Machine-learning estimates, not calculations

alpha-aluminium oxide (space group No. 167), Fe–Ge defect pair (Fe$_\text{Al}$–Ge$_\text{Al}$) by estimated HSE06 hybrid DFT (remark: shallow levels aren't counted) -> transition level above valence band (+2/+1) 0.65 eV